Machine-learning estimates, not calculations

When the Lu–Al complex (Lu<sub>Hf</sub>–Al<sub>Hf</sub>) in ferroelectric orthorhombic hafnia is calculated with ML-predicted HSE, the binding energy (positive if they attract) (Fermi level at mid-gap) is -0.04 eV.
We ran estimated r²SCAN on Bi migration by the vacancy mechanism in Si (space group Fd-3m) (diamond-cubic, on Si's site, paired with a vacancy of Si, charge -2) and found that its migration barrier is 1.8 eV.